Learned estimates of DFT results for known or invented materials (not calculations)

crystal	space group	functional	remark	result
Ba4ZnO	No. 166	ML-DFT (r2SCAN)	-	formation energy -0.91 eV per atom
MgTi8Zn3O20	No. 4	ML-DFT (r2SCAN)	-	formation energy -2.99 eV per atom
bilayer NiS	-	ML-r2SCAN+rVV10	this method failed a lab check	work of separation 0.454 J/m²
LaAuIn2	No. 63	ML-DFT (r2SCAN)	-	plasma frequency 3.30 eV